# A fitted model's guesses

We ran ML-r²SCAN on Ho$_{8}$B$_{7}$AsO$_{4}$ in P4/mmm and found that its incompressibility is 146 GPa.
When the (110) surface of BaSrZrTaO6 in F-43m is calculated with ML-r²SCAN, the surface energy is 1.36 J/m².